Learned estimates of DFT results for materials that may not exist.

1. CaNb15N16 [Fmm2, No. 42]: ML-r²SCAN elastic constant (C44) 165 GPa
2. C4H4BrCl2KO3 [C2/c]: ML-r2SCAN+rVV10 elastic constant (C44) 8 GPa